# Machine-learning estimates for real and hypothetical materials (not first-principles results)

| compound | theory | interface energy [J/m²] |
|---|---|---|
| BeAu/diamond(110) metal-semiconductor junction | ML-DFT (r2SCAN) | 3.73 |
| V2Ga5/AlGaAs2(001) metal-semiconductor junction | ML-DFT (r2SCAN) | 1.08 |
| WB2/ZnSe(001) metal-semiconductor junction | ML-DFT (r2SCAN) | 1.80 |
| LaPb3/CdS(10-10) metal-semiconductor junction | ML-DFT (r2SCAN) | -0.89 |